A fitted model's guesses for known or invented materials (not simulated directly):

B$_{2}$O$_{3}$-TiO$_{2}$ glass (26.1 mol% TiO$_{2}$, balance B$_{2}$O$_{3}$) was studied in ML-r²SCAN with HSE06's shift (remark: a learned potential made the glass; this method failed a lab check), where its estimated band gap energy by the Tauc method equals 4.96 eV.
Within ML-r²SCAN with HSE06's shift, Al$_{2}$O$_{3}$-Y$_{2}$O$_{3}$-TiO$_{2}$ glass (33.3 mol% Y$_{2}$O$_{3}$ and 19.8 mol% TiO$_{2}$, balance Al$_{2}$O$_{3}$) (remark: a learned potential made the glass; this method failed a lab check) is found to have an estimated band gap energy by the Tauc method of 4.53 eV.
Within ML-r²SCAN with HSE06's shift, amorphous Ge8Se37Zn55 (remark: a learned potential made the glass; this method failed a lab check) is found to have an estimated band gap energy by the Tauc method of 1.65 eV.
amorphous Ti42Hf29Al29 oxide was studied in ML-r²SCAN with HSE06's shift (remark: a learned potential made the glass; this method failed a lab check), where its estimated band gap energy by the Tauc method equals 4.23 eV.